Hg3O6S in Fmmm by ML-r²SCAN+rVV10 -> estimated change in the smallest direct energy gap per unit volumetric strain 0.1 eV
In0.6875Al0.3125P/Al0.125Ga0.875P0.8125Sb0.1875 on Ge(110) by ML-HSE06 + spin-orbit coupling -> estimated band gap of the second layer 1.7 eV